Values estimated by a neural network for real and hypothetical materials (not first-principles results):

compound & symmetry & theory & estimated VBM–CBM gap [eV] \\
\hline
MoBS$_{3}$ & P$\bar{3}$m1 & ML-HSE & 1.6 \\
Bi2Te5O13 & C222 & ML-HSE06+D3 & 3.9 \\
Sr$_{2}$Cu$_{2}$CoO$_{2}$S$_{2}$ & I4/mmm & ML-GW (G0W0 from r2SCAN) & 2.0 \\
LiCd$_{2}$Zn$_{2}$AlS$_{6}$ & I$\bar{4}$2d & ML-HSE & 3.3 \\
MnInCu3Sn4As3Se12 & P2 & ML-HSE06+D3 & 0.4 \\
LaAlTiO$_{5}$ & C2/m & ML-HSE & 4.4 \\
Au$_{3}$MoS$_{4}$ & P$\bar{4}$3m & ML-HSE & 0.0 \\
BiMg2TiO6 & R3 & ML-HSE & 1.1 \\
Sr$_{2}$Be$_{2}$Tl$_{3}$VB$_{2}$O$_{11}$ & P$\bar{1}$ & ML-HSE & 4.1 \\
ordered Mg$_{2.5}$Zn$_{0.5}$Sb$_{2}$ & P3m1 & ML-HSE & 0.4 \\
NiFe3O6 & Cm & ML-HSE & 1.3 \\
Ca$_{3}$Y$_{3}$Ga$_{10}$Cu$_{2}$Ag$_{3}$S$_{25}$ & C2/c & ML-HSE & 2.5 \\
Y3Sb5O12 & R-3m & ML-HSE & 3.8 \\
CaZn$_{8}$Sn$_{7}$IN$_{15}$ & P3m1 & ML-HSE & 1.4 \\
Sr8Mn2PbN8 & C2/m & ML-HSE & 0.5 \\
Ba$_{4}$SbSe$_{2}$ & I4$_{1}$/amd & ML-HSE & 0.0 \\